1. TaInBi2O7 (P63): ML-r²SCAN (remark: without LO-TO splitting) highest optical phonon frequency at Γ 810 cm^-1